compound	space group	theory	high-frequency relative permittivity
InPS4	I222	ML-HSE06 hybrid DFT	4.5